Predictions of a model fitted to DFT for real and hypothetical materials.

We ran ML-HSE06 on the TiCrTl2F8(-111) surface (P-1, no. 2) (from the bulk band edges) and found that its E_vac − E_VBM is 6.02 eV.